Surrogate-model predictions

Task: estimate the ML-HSE06 result for fluorine replacing an arsenic atom next to a fluorine atom at an interstitial site in zinc-blende AlAs (remark: shallow levels aren't counted).
Answer: transition level below conduction band (+1/-1) 0.48 eV

Task: estimate the ML-predicted HSE06 result for the Li_Si-P_Si pair in β-Si3N4 in P63/m (remark: shallow levels aren't counted).
Answer: CBM-referenced depth of ε(-2/-4) 0.37 eV

Task: estimate the ML-HSE06 result for Zn occupying one Zr site and the La_Zr substitutional defect side by side in monoclinic ZrO2 (remark: shallow levels aren't counted).
Answer: 0/-1 transition level relative to the CBM (downward) 4.28 eV

Task: estimate the estimated HSE06 result for O on Ge's site next to Sb on Ge's site in diamond-cubic Ge (remark: shallow levels aren't counted).
Answer: energy of the +1/-1 transition below the conduction band bottom 0.24 eV

Task: estimate the estimated HSE06 result for a nearest-neighbor pair of substitutional Mo on the Hf sublattice and Be substituting for Hf in monoclinic HfO2 (remark: shallow levels aren't counted).
Answer: E_C − ε(-2/-3) 0.7 eV

Q: What does estimated HSE06 give for the Hf_Ga-Nb_Ga pair in beta-Ga2O3 in C2/m (remark: shallow levels aren't counted)?
A: The ε(+3/+2) measured down from the conduction band edge is 1.73 eV.

Task: estimate the ML-estimated HSE06 result for one F atom in an interstitial position as a nearest neighbour of the P_As substitutional defect in In0.5Ga0.5As, with In and Ga in alternate (001) planes (the real alloy is mostly random) (remark: shallow levels aren't counted).
Answer: ε(+1/-1) measured down from the conduction band edge 0.39 eV

Task: estimate the ML-HSE06 result for a V_Ga vacancy next to a Na atom at an interstitial site in wurtzite GaN (remark: shallow levels aren't counted).
Answer: depth of the +1/0 level below the CBM 2.49 eV

Task: estimate the ML-HSE06 result for a nearest-neighbor pair of a V_Zn vacancy and C on the Zn site in wurtzite ZnO in P63mc (remark: shallow levels aren't counted).
Answer: E_C − ε(+1/0) 2.05 eV

Task: estimate the ML-predicted HSE06 result for an iron interstitial beside a vacancy on the indium site in crystalline InGaZnO4, with Ga and Zn ordered in rows (remark: shallow levels aren't counted).
Answer: transition level below conduction band (+3/+1) 2.5 eV

Q: What does ML-predicted HSE06 give for Sn substituting for Ga next to the As-on-Ga substitution in zinc-blende GaAs (remark: shallow levels aren't counted)?
A: The charge transition level (+3/+2) below the conduction band minimum is 1.19 eV.

Q: What does ML-estimated HSE06 give for the Cl_O-In_Be pair in wurtzite BeO (remark: shallow levels aren't counted)?
A: The energy of the -1/-2 transition below the conduction band bottom is 0.82 eV.